Wherever a method is named below, the value is a machine-learned estimate of what it would give, not a calculation or measurement. Some random noise has been added.

For a system consisting of a Li interstitial defect paired with Li on the Si site in zincblende SiGe (F-43m, ordered alloy), the ML-predicted HSE06 hybrid DFT E_b for neutral defects (positive means attraction) is 1.47 eV.
ML-predicted HSE06 hybrid DFT predicts the capture energy (drop in energy on adding one neutral interstitial to the neutral cluster) for the vacancy-dopant cluster Mg2V in diamond cubic Si (Fd-3m) with an extra platinum atom between lattice sites attached to be about 2.5 eV.
According to ML-predicted r2SCAN meta-GGA, the best-site segregation energy for substitutional tellurium on the Si site at an interface site in the Rh2Si/Si(111) stack (remark: an idealized interface) equals -1.7 eV.
Applied to one boron atom in an interstitial position at the Ir2Si/SiGe(100) interface (remark: an idealized interface), ML-predicted r2SCAN meta-GGA gives the segregation energy (final minus initial energy as the dopant leaves the semiconductor interior for the best interface site) as -2.52 eV.
When aluminum occupying one Si site at the Ti2Cu3 (relaxed from COD 1525232)/Si(100) interface (remark: an idealized interface) is treated with ML-predicted r2SCAN meta-GGA, the best-site segregation energy (interface minus semiconductor interior) is -1.4 eV.
We report the ML-predicted HSE06 hybrid DFT binding energy E_b for neutral defects (isolated defects minus complex) for O on C's site next to interstitial Cl in C (Fd-3m) as 7.4 eV.
For a system consisting of an extra sulfur atom between lattice sites at the interface of La2O3 on Si(100) (remark: an idealized interface; a learned potential made the glass), the ML-predicted r2SCAN meta-GGA interface segregation energy is -2.6 eV.
